Surrogate-model predictions

MnIr(112) (P4/mmm) covered by Ta₂N(10-10) (P-31m)
functional: ML-r2SCAN+rVV10
work of separation: 4.23 J/m²

Pm-3m SrTl(110) on Cmc21 Ag2GeS3(110)
functional: ML-r2SCAN+rVV10
remark: this method failed a lab check: work of separation
work of separation: 1.54 J/m²

V₃Si(100) (Pm-3n) covered by TbHg(100) (Pm-3m)
functional: ML-r2SCAN+rVV10
work of separation: 3.16 J/m²

Fm-3m Th(111) on I41/amd CaCrO4(110)
functional: ML-r2SCAN+rVV10
remark: this method failed a lab check: work of separation
work of separation: 3.04 J/m²

Pbam Ru5Si3(010) on Pnma Cr3C(011)
functional: ML-r2SCAN+rVV10
work of separation: 5.23 J/m²

LuIr₂(111) (Fd-3m) covered by VIr₃(111) (Pm-3m)
functional: ML-r2SCAN+rVV10
work of separation: 5.03 J/m²

NdAlO₃(0001) (R-3c) covered by ScTaO₄(010) (P2/c)
functional: ML-r2SCAN+rVV10
work of separation: 1.86 J/m²

LiF(100) (Fm-3m) covered by Pb₂O₃(10-1) (P2₁/c)
functional: ML-r2SCAN+rVV10
work of separation: 0.47 J/m²